Compound  Symmetry  Case  Method  Remark  Result
CaAlGeO4F  C2/c, #15  Al vacancy defect (VAl)  ML-DD-RSH-CAM  further charges may be stable  E(+1/0) - E_VBM 2.4 eV
junction between GaAs and Si1−xGex (x = 0.125), coherently strained to (110)-oriented GaAs  -  -  ML-HSE06 with spin–orbit coupling  this method failed a lab check  band offset CBM(Si0.875Ge0.125) − CBM(GaAs) -0.4 eV
P21/m HfTe3(001) on R-3m NaHoS2(0001)  -  -  ML-r2SCAN+rVV10  this method failed a lab check  W_sep 0.3 J m-2
amorphous In2O3/Nb2O5/GeO2-doped SiO2 (10.7 mol% In2O3, 7.7 mol% Nb2O5 and 2.4 mol% GeO2)  -  -  ML-r2SCAN+rVV10  a learned potential made the glass  ΔE_form -2.7 eV atom⁻¹